Approximate values from a learned model for known or invented materials.

Calculations on the ScRu/4H-SiC (0001) interface with ML-r2SCAN yield an interface energy of 1.2 J/m². With ML-r2SCAN, we obtain for La7Sc3Zn4SnAu3 [Ima2] a bulk modulus of 56 GPa. With ML-r2SCAN+rVV10, we obtain for Cs6Ba2TeAs2S9 [P21/m] a mean electron mass of 1.2 m_e. With ML-HSE06, we obtain for K2Ca(H2P2O7)2·2H2O [P-1] a predicted band gap of 7.4 eV. With ML-r2SCAN+rVV10 with HSE06 band edges, we obtain for the AgMg (110)/SiO2 (110) (rutile type) interface an electron barrier of 2.9 eV. With ML-r2SCAN+rVV10 with HSE06 band edges, we obtain for a native antimony interstitial (Sb_i) in Sb2TeSe2 [R3m] (at the allowed chemical potentials that minimize its formation energy) (remark: further charges may be stable) a formation energy with Fermi level in mid gap of 1.5 eV. With ML-r2SCAN and r2SCAN+rVV10, we obtain for KNaTe [Pnma] an electronic permittivity of 4.0. With ML-r2SCAN, we obtain for SrZrSe3 (strontium zirconium selenide) [I4/mmm] a mean linear thermal expansion at 300 K of 14 ppm/K. With ML-r2SCAN with HSE06 band edges, we obtain for the VIr3/diamond (111) interface (remark: this method failed a lab check) an electron barrier of 4.3 eV. Calculations on amorphous Co62B12Fe6Zr20 with ML-r2SCAN (remark: a learned potential made the glass) yield a density of 7.9 g/cm³. With ML-r2SCAN, we obtain for a stack with a mixed oxide of lanthanum (75%) and promethium (25%) between amorphous SiO2 and amorphous HfO2 (remark: a learned potential made the glass; this method failed a lab check; the HfO2 is largely crystalline) a threshold shift of -0.63 V. Calculations on Co0.94Hf0.06 glass with ML-r2SCAN (remark: a learned potential made the glass; the modulus is about 15% above a fully relaxed glass's) yield a Young's modulus of 158 GPa. With ML-r2SCAN, we obtain for Rh2AlB2 [Cmmm] a plasma frequency of 5.1 eV. With ML-r2SCAN with HSE06 band edges, we obtain for a substitutional praseodymium impurity at the tin site (PrSn) in SrSnO3 (strontium stannate) [I4/mcm] (remark: further charges may be stable; 4f levels left out) a transition level above valence band (0/-1) of 0.9 eV. Calculations on Se0.64Sb0.21Ge0.15 glass with ML-r2SCAN (remark: a learned potential made the glass) yield a static dielectric constant of 15. With ML-r2SCAN, we obtain for Ru2Ir7 [P-62m] a predicted band gap of 0.0 eV. With ML-r2SCAN with HSE06 band edges, we obtain for a vacant oxygen site (VO) in C10H6N2O4 [P-1] (at the allowed chemical potentials that minimize its formation energy) (remark: further charges may be stable) a formation energy with Fermi level in mid gap of 0.8 eV. Calculations on hafnium aluminum oxynitride glass (Al/(Hf+Al) = 0.23, N/(N+O) = 0.32) with ML-r2SCAN+rVV10 (remark: a learned potential made the glass) yield a Young's modulus of 165 GPa. Calculations on GaAl2C2 [R-3m] with ML-PBEsol yield a bulk modulus of 130 GPa. Calculations on Li2CoGeO4 [Pmn21] with ML-r2SCAN yield a static permittivity of 7. Calculations on Ca16P15VPo48 [P-1] with ML-r2SCAN+U yield a bulk modulus of 26 GPa. Calculations on Pd3B2 [P63/mmc] with ML-r2SCAN yield a plasma frequency of 5.1 eV. Calculations on PdGeSe [Pca21] with ML-r2SCAN yield a plasma frequency of 0.7 eV. With ML-HSE06, we obtain for the (110) face of Ca2(BO3)F [Pnma] (from the bulk band edges) an ionization energy of 5.9 eV. Calculations on Ba2Ga6Te7S12 [Pmmm] with ML-r2SCAN+rVV10 yield a mean lattice thermal conductivity with one isotope of each element at 300 K by the Boltzmann equation in r2SCAN of 1.2 W/(m K). With ML-r2SCAN, we obtain for a neutral vacant nitrogen site (VN) in Cd2Ti4N3 [R-3m] (nitrogen-rich environment) a defect formation energy of 3.9 eV. With ML-HSE06 with spin–orbit coupling, we obtain for the interface of ZnTe with MgSe1−xTex (x = 0.375), (001) orientation, at the in-plane lattice constant of ZnTe (remark: this method failed a lab check) a hole barrier from the first layer into the second of 1.0 eV. Calculations on SrGeTe3 [P-31m] with ML-r2SCAN yield a bulk modulus of 19 GPa. Calculations on La0.73Ta0.23Lu0.04O1.73 glass with ML-r2SCAN+rVV10 (remark: a learned potential made the glass) yield a density of 6.9 g/cm³. Calculations on Te0.66S0.28Si0.06 glass with ML-r2SCAN (remark: a learned potential made the glass) yield a static dielectric constant of 27. Calculations on the NiTe2/MoSSe monolayer (S side down) contact with ML-r2SCAN+rVV10 with HSE06 band edges (remark: this method failed a lab check) yield an electron barrier of 0.4 eV. With ML-r2SCAN, we obtain for Sr2CoGe2O7 [P-1] a shear modulus of 34 GPa.